# ML estimates for real and hypothetical materials (not calculations)

When GaF₃ (Cmcm, No. 63) is calculated with ML-r²SCAN, the phonon free energy at 50 K is 58.4 meV atom⁻¹. We ran ML-r²SCAN on Ca₃Na₄Si₂N₆ (C2/m, No. 12) and found that its phonon free energy at 50 K is 66.5 meV atom⁻¹. We ran ML-r²SCAN+rVV10 on InBi₃Se₆ (R3m, No. 160) and found that its phonon free energy at 50 K is 18.2 meV atom⁻¹. We ran ML-r²SCAN+rVV10 on IrBi₂₄Sb₇Se₄₈ (C2/m, No. 12) and found that its phonon free energy at 50 K is 17.9 meV atom⁻¹. We ran ML-r²SCAN on ScSbSe3 (Pnma) and found that its phonon free energy at 50 K is 25.2 meV atom⁻¹. We ran ML-r²SCAN on LaPN₂ (C2/c, No. 15) and found that its phonon free energy at 50 K is 65.1 meV atom⁻¹. When HfK₈Sb₄ (Fd3̄m, No. 227) is calculated with ML-r²SCAN+rVV10, the phonon free energy at 50 K is 16.7 meV atom⁻¹. We ran ML-r²SCAN+U on MnSi₂O₆ (P4₂/mnm, No. 136) and found that its phonon free energy at 50 K is 98.2 meV atom⁻¹. We ran ML-r²SCAN on IrAgO₃ (R3̄, No. 148) and found that its phonon free energy at 50 K is 58.7 meV atom⁻¹. We ran ML-r²SCAN on Zn₂Cu₂OF₆ (Fd3̄m, No. 227) and found that its phonon free energy at 50 K is 49.9 meV atom⁻¹. We ran ML-r²SCAN on VCsP₂S₇ (C2, No. 5) and found that its phonon free energy at 50 K is 45.7 meV atom⁻¹. When GaIn₂S₃ (Pnma, No. 62) is calculated with ML-r²SCAN+rVV10, the phonon free energy at 50 K is 32.6 meV atom⁻¹. When Ag₃Sr₄Li (Pmm2, No. 25) is calculated with ML-r²SCAN, the phonon free energy at 50 K is 16.0 meV atom⁻¹. We ran ML-r²SCAN on Rb2MgAgBi4 (R-3m) and found that its phonon free energy at 50 K is 11.8 meV atom⁻¹. We ran ML-r²SCAN on BiPd₃Ba (Imma, No. 74) and found that its phonon free energy at 50 K is 15.9 meV atom⁻¹. We ran ML-r²SCAN+rVV10 on ErSBr (P2₁/c, No. 14) and found that its phonon free energy at 50 K is 28.0 meV atom⁻¹. We ran ML-r²SCAN+rVV10 on La₂Te₂S (Cmc2₁, No. 36) and found that its phonon free energy at 50 K is 21.5 meV atom⁻¹. When SnSc₃S₆ (R3̄, No. 148) is calculated with ML-r²SCAN, the phonon free energy at 50 K is 38.7 meV atom⁻¹. We ran ML-r²SCAN on INi₄B (P6/mmm, No. 191) and found that its phonon free energy at 50 K is 42.9 meV atom⁻¹. We ran ML-r²SCAN on PtRb₃H₅ (Cm, No. 8) and found that its phonon free energy at 50 K is 105.2 meV atom⁻¹. When AlNaO₂ (R3̄m, No. 166) is calculated with ML-r²SCAN, the phonon free energy at 50 K is 77.3 meV atom⁻¹. We ran ML-r²SCAN on Mg(NO3)2 (Pa-3) and found that its phonon free energy at 50 K is 108.7 meV atom⁻¹. When NbAl₆O₁₂ (R3̄, No. 148) is calculated with ML-r²SCAN, the phonon free energy at 50 K is 81.5 meV atom⁻¹. We ran ML-r²SCAN+rVV10 on C8O8Cl2FeB4 (I4122) and found that its phonon free energy at 50 K is 123.0 meV atom⁻¹.